All values below are estimates from a machine-learned model of what the named method would give, not calculations or measurements. Some random noise has been added.

Method: surrogate HSE; property: neutral-interstitial binding energy; structure: the defect in diamond-cubic Ge (Fd-3m) made by adding H at an interstitial site to a cluster of one N substituted next to a vacancy; value: 2.08 eV.
[surrogate r²SCAN] The relaxed interfacial work of separation for K(110) in contact with C-ended W2C(110) across an interface containing 9.2 atoms of F per square nanometre (remark: not checked against measurements) is 0.0 J/m².
Note on the Al–Zn complex (Al_i–Zn_i) in GaP: Eb (> 0 is attractive) for neutral pair from neutral constituents with surrogate HSE is about 0.5 eV.
In the case of Te on O's site next to interstitial vanadium in ceria (CeO2) (Fm-3m), the association energy for neutral defects (positive if bound) from surrogate HSE is about -0.1 eV.
